Estimates for ideal, clean interfaces

With ML-estimated r2SCAN+rVV10, we obtain for TcP$_3$ (100) (Pnma) on top of alumina (01$\bar{1}$2) (R$\bar{3}$c) a work per unit area to separate the interface into two free surfaces of 0.8 J/m^2.
Calculations on zirconium diboride (0001) (P6/mmm) on top of RbLaO$_2$ (10$\bar{1}$4) (R$\bar{3}$m) with ML-estimated r2SCAN+rVV10 (remark: this method failed a lab check: work of separation) yield a work per unit area to separate the interface into two free surfaces of 0.8 J/m^2.
Calculations on R-3m Pt2Te3(0001) on Fd-3m HfMo2(111) with ML-estimated r2SCAN+rVV10 yield a work per unit area to separate the interface into two free surfaces of 2.3 J/m^2.
With ML-estimated r2SCAN+rVV10, we obtain for TbZn (100) (Pm$\bar{3}$m) on top of BaAg$_2$ (011) (Imma) a work per unit area to separate the interface into two free surfaces of 1.7 J/m^2.
Calculations on gallium selenide (0001) (P$\bar{6}$m2) on top of Ag$_2$BaS$_2$ (0001) (P$\bar{3}$m1) with ML-estimated r2SCAN+rVV10 yield a work per unit area to separate the interface into two free surfaces of 0.4 J/m^2.
With ML-estimated r2SCAN+rVV10, we obtain for manganese dioxide (100) (P4$_2$/mnm) on top of lanthanum oxyorthosilicate (010) (P2$_1$/c) a work per unit area to separate the interface into two free surfaces of 1.2 J/m^2.
With ML-estimated r2SCAN+rVV10, we obtain for niobium nitride (100) (Fm$\bar{3}$m) on top of rhodium (111) (Fm$\bar{3}$m) a work per unit area to separate the interface into two free surfaces of 3.9 J/m^2.
Calculations on cobalt monoboride (110) (Pnma) on top of Ta$_3$Al$_2$C (110) (P4$_1$32) with ML-estimated r2SCAN+rVV10 yield a work per unit area to separate the interface into two free surfaces of 4.9 J/m^2.
With ML-estimated r2SCAN+rVV10, we obtain for lanthanum borate (101) (Pnma) on top of Ba$_3$W$_2$O$_9$ (01$\bar{1}$2) (R$\bar{3}$c) a work per unit area to separate the interface into two free surfaces of 0.8 J/m^2.
Calculations on the fluorite-type cobalt disilicide (110)/tantalum (110) interface with ML-estimated r2SCAN+rVV10 (remark: this method has passed no lab check, and failed one on pairs that react) yield a reversible work per unit area to separate the interface into two free surfaces of 4.4 J/m^2.
Calculations on Fm-3m Ca(111) on R-3m PdCoO2(0001) with ML-estimated r2SCAN+rVV10 yield a work per unit area to separate the interface into two free surfaces of 5.2 J/m^2.
With ML-estimated r2SCAN+rVV10, we obtain for ruthenium (0001) (P6$_3$/mmc) on top of boron arsenide (111)B (F$\bar{4}$3m) (remark: this method failed a lab check: work of separation) a work per unit area to separate the interface into two free surfaces of 3.3 J/m^2.
Calculations on lead chlorofluoride (001) (P4/nmm) on top of potassium zinc fluoride (110) (Pm$\bar{3}$m) with ML-estimated r2SCAN+rVV10 yield a work per unit area to separate the interface into two free surfaces of 0.6 J/m^2.
With ML-estimated r2SCAN+rVV10, we obtain for Im-3m Nb(110) on P3121 BeF2(10-10) (remark: this method failed a lab check: work of separation) a work per unit area to separate the interface into two free surfaces of 1 J/m^2.
Calculations on zirconium dodecaboride (110) (Fm$\bar{3}$m) on top of gallium antimonide (110) (F$\bar{4}$3m) with ML-estimated r2SCAN+rVV10 (remark: this method failed a lab check: work of separation) yield a work per unit area to separate the interface into two free surfaces of 1.8 J/m^2.
With ML-estimated r2SCAN+rVV10, we obtain for Sr$_3$As$_4$ (010) (Fdd2) on top of magnesium oxide (100) (Fm$\bar{3}$m) a work per unit area to separate the interface into two free surfaces of 0.4 J/m^2.